compound, symmetry, case, method, result
Ba3Zn2As2P2, C2/m, -, ML-r²SCAN+rVV10, K0 50 GPa
Mn4Al3Si, I4/mmm, (001) surface, an ML model of the study of adsorption in HSE06 (starting from r²SCAN's structures), hydrogen adsorption energy calculated with the HSE06 hybrid functional -0.5 eV